Machine-learning estimates, not calculations

Formula & Functional & Remark & Work of separation [J/m²] \\
\hline
Ti$_6$Ge$_5$(010)/Nd$_2$O$_2$Se(01-11) junction & ML-estimated r²SCAN+rVV10 & this method failed a lab check: work of separation & 1 \\
Pt(111) deposited on IrO$_2$(101) (rutile structure) & ML-estimated r²SCAN+rVV10 & this method has passed no lab check, and failed one on pairs that react & 2.2 \\
Re(10-11)/ZrGe(001) junction & ML-estimated r²SCAN+rVV10 & - & 4 \\
LuPd(110)/In(101) junction & ML-estimated r²SCAN+rVV10 & - & 1.8 \\
P63/mmc Ti3SiC2(0001) on Fm-3m SrF2(111) & ML-estimated r²SCAN+rVV10 & this method failed a lab check: work of separation & 1 \\
Cmcm TiSi2(001) on C2/m Sr2Ru3O10(100) & ML-estimated r²SCAN+rVV10 & - & 2.7 \\
CdTe(100)/HfPdSn(110) junction & ML-estimated r²SCAN+rVV10 & - & 1.6 \\
Cs(100)/TaRu(101) junction & ML-estimated r²SCAN+rVV10 & - & 1 \\
CoAl(110)/Mo(110) junction & ML-estimated r²SCAN+rVV10 & - & 4.9 \\
Pm-3n Mo3Ga(100) on I41/amd MoB(001) & ML-estimated r²SCAN+rVV10 & - & 4.7 \\
Pm-3n Nb3Au(111) on P-3m1 CaZn2As2(0001) & ML-estimated r²SCAN+rVV10 & this method failed a lab check: work of separation & 2.8 \\
Fm-3m CaF2(111) on I4/mmm Ca4As2O(001) & ML-estimated r²SCAN+rVV10 & - & 0.5 \\
As$_2$SO$_6$(001)/BaAgP(10-12) junction & ML-estimated r²SCAN+rVV10 & - & 0.8 \\
GdAlO$_3$(100)/K$_2$S(110) junction & ML-estimated r²SCAN+rVV10 & - & 1 \\
P6/mmm MgB2(10-11) on P4/nmm NaMgAs(101) & ML-estimated r²SCAN+rVV10 & this method failed a lab check: work of separation & 0.8 \\
Pm-3m ErMg(111) on Pa-3 MgSe2(100) & ML-estimated r²SCAN+rVV10 & this method failed a lab check: work of separation & 3.4 \\
RbF(100)/CuInTe$_2$(001) junction & ML-estimated r²SCAN+rVV10 & - & 0.2 \\
Be(10-11)/MnAl(001) junction & ML-estimated r²SCAN+rVV10 & - & 3.7 \\
MnSb(10-10)/Co$_2$FeAl(111) junction & ML-estimated r²SCAN+rVV10 & - & 3.1 \\
SrMg$_2$Bi$_2$(0001)/rhombohedral Al$_2$O$_3$(0001) junction & ML-estimated r²SCAN+rVV10 & - & 2.1 \\
Sr(111) on LiF(001) (rock salt structure) & ML-estimated r²SCAN+rVV10 & this method failed a lab check: a work of adhesion's change between two substrates & 0.2 \\
YbHg(110)/SiC(110) (F-43m) junction & ML-estimated r²SCAN+rVV10 & this method failed a lab check: work of separation & 2.3 \\
P21/c As2S3(010) on Immm CsO(010) & ML-estimated r²SCAN+rVV10 & - & 0.4 \\
HfB$_2$(11-20)/Si$_2$N$_2$O(110) junction & ML-estimated r²SCAN+rVV10 & this method failed a lab check: work of separation & 2.6 \\
NbSe$_3$(001)/NaTlO$_2$(10-14) junction & ML-estimated r²SCAN+rVV10 & this method failed a lab check: work of separation & 0.3 \\
CoSn$_2$(100)/LaZn(110) junction & ML-estimated r²SCAN+rVV10 & - & 1.9 \\
P4/mbm Hf3Ge2(110) on Cmcm BaPd(111) & ML-estimated r²SCAN+rVV10 & - & 2.4 \\
Fm-3m ZrN(100) on P63/mmc Zr(10-10) & ML-estimated r²SCAN+rVV10 & - & 2.8 \\
NbB(010)/NbIr(110) junction & ML-estimated r²SCAN+rVV10 & - & 5.1 \\
Ti$_2$N(111)/Co$_2$MnSi(110) junction & ML-estimated r²SCAN+rVV10 & - & 3.9 \\
P21/m TaSe3(001) on P6/mmm YSi2(11-20) & ML-estimated r²SCAN+rVV10 & - & 0.7 \\
Nb$_2$Se$_9$(001)/BaSnO$_3$(100) junction & ML-estimated r²SCAN+rVV10 & - & 0.3 \\